Throughout this document, values are a machine-learned model's estimates of what the named functional would produce, not calculations or measurements. Some random noise has been added.

Question: For the Sr_Ge-Znᵢ associate in diamond-cubic Ge, what is the binding energy (positive if they attract) (between neutral defects) in ML-estimated HSE06? Answer: about 2.79 eV.
The predicted binding energy Eb (energy released on pairing) for neutral pair from neutral constituents for Cl on Ge's site next to Zn on Ge's site in diamond-cubic Ge (Fd-3m), using ML-estimated HSE06, is 1.9 eV.
Method: ML-estimated HSE06; property: incremental binding energy (separate cluster and interstitial minus the combined complex, all neutral); structure: the sodium interstitial held at a vacancy with one P on neighbouring lattice sites in diamond-cubic germanium; value: 1.74 eV.
With ML-estimated HSE06, the interstitial binding energy (relative to the existing neutral cluster and a distant neutral interstitial, positive if bound) for the zinc interstitial attached to the vacancy-dopant cluster Al2V in diamond cubic elemental silicon (Fd-3m, cubic) is about 3.5 eV.
The entry for manganese at an interstitial site bound to a vacancy whose nearest neighbours include four S in Si-I records the ML-estimated HSE06 interstitial trapping energy (energy before capture minus energy after, neutral charge states throughout) as 0.4 eV.
System: Mg on Si's site next to interstitial Mn in diamond cubic Si (Fd-3m); functional: ML-estimated HSE06; association energy for neutral pair from neutral constituents (energy released on pairing): 2.2 eV.
ML-estimated HSE06 predicts the interstitial trapping energy for interstitial carbon trapped by a vacancy whose nearest neighbours include one Te in diamond cubic Si (Fd-3m) (remark: all defects neutral) to be about 4.97 eV.
ML-estimated HSE06 vacancy-dopant cluster binding energy (amount by which the neutral cluster lies below all its isolated neutral parts) for a cluster of one Al and three C substituted next to a vacancy in Si: 2.6 eV.
The ML-estimated HSE06 number for the binding energy E<sub>b</sub> (neutral defects, positive = bound) of a Sr<sub>Si</sub>-O<sub>Si</sub> pair in Si-I is 3.8 eV.
The E_bind for neutral pair from neutral constituents (energy released on pairing) that ML-estimated HSE06 assigns to an O interstitial defect neighboring a Fe interstitial defect in diamond cubic elemental silicon is 0.6 eV.
As for Ge containing one zinc atom in an interstitial position attached to the P4V complex (remark: all defects neutral), the interstitial-to-cluster binding energy with ML-estimated HSE06 comes out at about 4.0 eV.
This section concerns a cluster of three Si substituted next to a vacancy in diamond-cubic Ge (Fd-3m) with interstitial vanadium attached, whose neutral-interstitial binding energy in ML-estimated HSE06 is 3.8 eV.
For Mo on Si's site next to P on Si's site in diamond cubic Si (Fd-3m), the ML-estimated HSE06 binding energy (positive if they attract) (between neutral defects) is 1.73 eV.
The predicted E_bind for neutral defects (energy cost of separating the pair) for a pair made of Cd at the Ge position and P at the Ge position (Cd_Ge–P_Ge) in zinc-blende Si₀.₅Ge₀.₅ (ordered mixed crystal), using ML-estimated HSE06, is 1.6 eV.
Method: ML-estimated HSE06; property: total binding energy (neutral cluster relative to all its separate neutral parts, positive if bound); structure: a vacancy whose nearest neighbours include two Se and one In in diamond cubic Si (Fd-3m); value: 7.1 eV.
Turning to a vacant site bordered by four Se in substitutional positions in Si (elemental silicon) after capturing a single scandium interstitial, the ML-estimated HSE06 incremental binding energy (separate cluster and interstitial minus the combined complex, all neutral) amounts to 1.2 eV.
